Values estimated by a neural network for materials that may not exist (not calculations):

* Ba<sub>3</sub>LaYO<sub>6</sub> (No. 167): ML-hybrid DFT (HSE06) optical dielectric constant 3.8
* Mg2ZnSi2O7 (Amm2): ML-DFT (r2SCAN) optical dielectric constant 2.6